{"formula": "TaK₂RbTe₄", "sg": "I-42m, #121", "xc": "ML-r2SCAN+rVV10 shifted to the HSE06 gap", "photovoltaic efficiency limit of a 0.5 μm film from direct optical transitions [%]": 24}